Surrogate-model predictions

tetragonal BaTiO3(100)/hexagonal LaSeF(10-10) junction; surrogate r²SCAN+rVV10; W_sep 0.89 J m-2
tetragonal CdGeAs2(110)/rhombohedral CsICl2(01-12) junction; surrogate r²SCAN+rVV10; W_sep 0.33 J m-2
cubic HfB12(100)/fcc Cu(110) junction; surrogate r²SCAN+rVV10; W_sep 3.2 J m-2
tetragonal TiAl(110)/hexagonal Tc(0001) junction; surrogate r²SCAN+rVV10; W_sep 4.41 J m-2
P42/mnm MoO2(100) on Pnma BaBr2(001); surrogate r²SCAN+rVV10 (remark: this method failed a lab check: work of separation); W_sep 0.36 J m-2
cubic NaBr(100)/orthorhombic perovskite BaTiO3(010) junction; surrogate r²SCAN+rVV10; W_sep 0.43 J m-2
body-centered cubic W(110)/rhombohedral Ge4As2Te7(0001) junction; surrogate r²SCAN+rVV10 (remark: this method failed a lab check: work of separation); W_sep 2.03 J m-2
rhombohedral AgScO2(0001)/hexagonal CdSe(10-10) junction; surrogate r²SCAN+rVV10; W_sep 1.26 J m-2